Estimates for ideal, clean interfaces

hexagonal Ti(10-11) grown on monoclinic TaS3(10-2) | surrogate r2SCAN+rVV10 | work of separation 3.58 J m⁻²
delafossite PtCoO2(01-12) grown on hexagonal Ti2AlC(0001) | surrogate r2SCAN+rVV10 | work of separation 5.12 J m⁻²
tetragonal TiAl(001) grown on hexagonal TiB2(0001) | surrogate r2SCAN+rVV10 | work of separation 8.09 J m⁻²
hexagonal Tb(0001) grown on trigonal Hf2N2S(01-11) | surrogate r2SCAN+rVV10 (remark: this method failed a lab check: work of separation) | work of separation 2.49 J m⁻²
hexagonal TaB2(10-11) grown on hexagonal Zr(0001) | surrogate r2SCAN+rVV10 | work of separation 4.35 J m⁻²
C15 ZrW2(110) grown on tetragonal CdZnTe2(100) [zincblende (110)] | surrogate r2SCAN+rVV10 (remark: this method failed a lab check: work of separation) | work of separation 2.27 J m⁻²
orthorhombic Sb2S3(100) grown on orthorhombic HfGeTe4(010) | surrogate r2SCAN+rVV10 | work of separation 0.33 J m⁻²
1T-PdTe2(0001) grown on monoclinic TaSb2(001) | surrogate r2SCAN+rVV10 | work of separation 1.93 J m⁻²